Predictions of a model fitted to DFT for materials that may not exist (not simulated directly).

According to ML-r²SCAN+rVV10, KNaTiS3 [Cmcm] has a mean electron effective mass of 1.1 m_e. At the ML-r2SCAN level, LiNb6AgO16 [P4mm] shows a mean electron effective mass of 1.0 m_e.